Output of a DFT surrogate for known or invented materials:

1. LaCo3 (space group R-3m, No. 166): ML-hybrid DFT (HSE06) predicted E_gap 0.00 eV